At the ML-HSEsol level, Ca5GeP2 [Pnma, #62] shows an electronic permittivity of 9.3.
According to ML-r2SCAN and r2SCAN+rVV10, Ca3MgB2N4Cl2 [P1, #1] has an electronic permittivity of 3.40.
At the ML-r2SCAN level, Ba2HgTeO6 [C2/m, #12] shows an electronic permittivity of 4.60.
According to ML-HSE06, C11H14BCoF4 [Cc] has an electronic permittivity of 2.58.
At the ML-r2SCAN level, Li2CsAsS4 [I-4, #82] shows an electronic permittivity of 3.90.
At the ML-r2SCAN level, Ra2CdB6O12 [R-3, #148] shows an electronic permittivity of 2.86.
According to ML-HSE06, LaInSe3 [Pnma, #62] has an electronic permittivity of 9.2.
According to ML-HSE06, GeZr3O8 [P-1, #2] has an electronic permittivity of 4.34.
According to ML-r2SCAN, H5BNI [P-4, #81] has an electronic permittivity by r2SCAN of 2.91.
At the ML-HSE06 level, SrLuRuO6 [P312] shows an electronic permittivity of 6.03.
According to ML-r2SCAN, YHf3N5 [Cm, #8] has an electronic permittivity of 7.95.
At the ML-r2SCAN level, Sr2PtTeO6 [C2/m, #12] shows an electronic permittivity of 4.43.
At the ML-r2SCAN+U level, cubic double perovskite strontium magnesium tungstate shows an electronic permittivity of 4.04.
According to ML-r2SCAN and r2SCAN+rVV10, Sr4OBr6 [P6_3mc, #186] has an electronic permittivity of 3.33.
According to ML-r2SCAN and r2SCAN+rVV10, Pb7GeS8 [Fm-3m, #225] has an electronic permittivity of 16.2.
At the ML-HSE06, on the structure from r2SCAN level, Zn3MnS4 [P3m1, #156] shows an electronic permittivity of 5.14.
According to ML-HSE06, AgAl5Se4O4 [P-42m, #111] has an electronic permittivity of 4.07.
According to ML-HSE06, AgAlCl4 [Pc] has an electronic permittivity of 2.72.
At the ML-HSE06 level, BiScTeO6 [P-31c, #163] shows an electronic permittivity of 4.47.
At the ML-HSE06 level, Rb4CuF6 [R-3c, #167] shows an electronic permittivity of 2.06.
At the ML-HSE06, on the structure from r2SCAN+rVV10 level, AgAlGeTe4 [I-4] shows an electronic permittivity in HSE06 of 9.4.
According to ML-r2SCAN, zircon-type yttrium vanadate has an electronic permittivity by r2SCAN of 3.97.
At the ML-r2SCAN and r2SCAN+rVV10 level, Ba2CaP2 [Cmc2_1, #36] shows an electronic permittivity of 6.88.
According to ML-r2SCAN, BiRhO3 [Pbcm, #57] has an electronic permittivity by r2SCAN of 10.6.
At the ML-r2SCAN level, Rb2TiW3O12 [R-3m, #166] shows an electronic permittivity by r2SCAN of 5.01.
According to ML-r2SCAN, CuBr2F8 [I-4, #82] has an electronic permittivity by r2SCAN of 2.94.
At the ML-r2SCAN level, YAuSc4S8 [R3m] shows an electronic permittivity of 7.04.
At the ML-r2SCAN level, RbIOF4 [Pnma, #62] shows an electronic permittivity by r2SCAN of 2.22.
According to ML-r2SCAN, Ba5Co5O14 [P-3m1, #164] has an electronic permittivity by r2SCAN of 6.24.
According to ML-HSEsol, Sr3V2S8 [R-3m, #166] has an electronic permittivity of 5.87.
According to ML-r2SCAN+U and HSE06, MnTi2O6 [I4_1md, #109] has an electronic permittivity of 6.78.
At the ML-HSE06 level, SrYMgNbO6 [Pc, #7] shows an electronic permittivity of 3.99.